Surrogate-model predictions

- Ca (001) coating on BiOCl (001): ML-predicted r²SCAN+rVV10 (remark: this method failed a lab check: a work of adhesion's change between two substrates) work of separation W_sep 0.82 J/m^2
- Ir (110) deposited on Ca2Si (001): ML-predicted r²SCAN+rVV10 (remark: this method failed a lab check: work of separation) work of separation W_sep 3.6 J/m^2
- Sb2S3 (100) deposited on La3TaO7 (001): ML-predicted r²SCAN+rVV10 work of separation W_sep 0.6 J/m^2
- hexagonal C (0001) deposited on Al (100): ML-predicted r²SCAN+rVV10 work of separation W_sep 0.23 J/m^2
- Cu3Au (110) deposited on CdZnTe2 (100) [zincblende (110)]: ML-predicted r²SCAN+rVV10 (remark: this method failed a lab check: work of separation) work of separation W_sep 1.34 J/m^2
- AuZn (110) deposited on LaYO3 (001): ML-predicted r²SCAN+rVV10 (remark: this method failed a lab check: work of separation) work of separation W_sep 1.33 J/m^2
- bcc W (110) deposited on Li2PdO2 (011): ML-predicted r²SCAN+rVV10 (remark: this method failed a lab check: work of separation) work of separation W_sep 1.92 J/m^2
- Co (0001) coating on Sr-terminated SrVO3 (001): ML-predicted r²SCAN+rVV10 (remark: this method has passed no lab check, and failed one on pairs that react) work of separation W_sep 1.26 J/m^2
- YSi (001) deposited on TiSi2 (010) (Cmcm): ML-predicted r²SCAN+rVV10 work of separation W_sep 2.17 J/m^2
- VB2 (10-12) deposited on BaSb2O6 (11-20): ML-predicted r²SCAN+rVV10 (remark: this method failed a lab check: work of separation) work of separation W_sep 3.25 J/m^2
- tetragonal ZrO2 (100) deposited on Sr3SiO5 (100): ML-predicted r²SCAN+rVV10 work of separation W_sep 1.71 J/m^2
- Ti5Si4 (101) deposited on NbTe4 (100): ML-predicted r²SCAN+rVV10 work of separation W_sep 1.78 J/m^2
- AgTcO4 (112) deposited on CdCl2 (0001): ML-predicted r²SCAN+rVV10 work of separation W_sep 0.23 J/m^2
- NiAl (110) deposited on tetragonal PbTiO3 (100): ML-predicted r²SCAN+rVV10 (remark: this method failed a lab check: work of separation) work of separation W_sep 1.72 J/m^2
- ZrNi3 (10-10) deposited on TbZn (100): ML-predicted r²SCAN+rVV10 work of separation W_sep 3.63 J/m^2
- Zr5Al3C (10-11) deposited on RbHoSe2 (10-14): ML-predicted r²SCAN+rVV10 (remark: this method failed a lab check: work of separation) work of separation W_sep 1.3 J/m^2
- KBr (110) deposited on ilmenite-type CaSnO3 (10-14): ML-predicted r²SCAN+rVV10 work of separation W_sep 0.57 J/m^2
- Pm-3m MgPd(110) on I-43d Bi4Ge3O12(110): ML-predicted r²SCAN+rVV10 (remark: this method failed a lab check: work of separation) work of separation W_sep 1.69 J/m^2
- PdHg (101) deposited on TiPtGe (100): ML-predicted r²SCAN+rVV10 (remark: this method failed a lab check: work of separation) work of separation W_sep 2.45 J/m^2
- FeNi (001) deposited on B (01-12): ML-predicted r²SCAN+rVV10 (remark: this method failed a lab check: work of separation) work of separation W_sep 4.22 J/m^2
- ScAl3 (110) deposited on K3As (0001): ML-predicted r²SCAN+rVV10 (remark: this method failed a lab check: work of separation) work of separation W_sep 0.68 J/m^2
- P-3m1 CaI2(0001) on F-43m GaP(111)B: ML-predicted r²SCAN+rVV10 work of separation W_sep 0.2 J/m^2
- K(110) on SrO(001) (rock salt structure): ML-predicted r²SCAN+rVV10 (remark: this method failed a lab check: a work of adhesion's change between two substrates) work of separation W_sep 0.3 J/m^2
- Ta2Si (101) deposited on LaSF (001): ML-predicted r²SCAN+rVV10 (remark: this method failed a lab check: work of separation) work of separation W_sep 1.75 J/m^2
- Fm-3m PaAs(100) on P4/mmm TlAlF4(001): ML-predicted r²SCAN+rVV10 (remark: this method failed a lab check: work of separation) work of separation W_sep 0.29 J/m^2
- YSi (111) deposited on TaC (100): ML-predicted r²SCAN+rVV10 work of separation W_sep 1.59 J/m^2
- ZrS (001) deposited on tetragonal YSi2 (001): ML-predicted r²SCAN+rVV10 work of separation W_sep 0.57 J/m^2
- hexagonal Co (0001) deposited on BaSe3 (101): ML-predicted r²SCAN+rVV10 (remark: this method failed a lab check: work of separation) work of separation W_sep 1.85 J/m^2
- Pm-3m AuZn(100) on Fd-3m Bi2Ir2O7(100): ML-predicted r²SCAN+rVV10 work of separation W_sep 2.27 J/m^2
- Ta2Se3 (10-1) deposited on NaO (10-10): ML-predicted r²SCAN+rVV10 (remark: this method failed a lab check: work of separation) work of separation W_sep 0.78 J/m^2
- InTe (111) deposited on Ag2F (01-11): ML-predicted r²SCAN+rVV10 work of separation W_sep 1.25 J/m^2
- Ti3Se4 (11-20) deposited on NiSb (0001): ML-predicted r²SCAN+rVV10 work of separation W_sep 1.56 J/m^2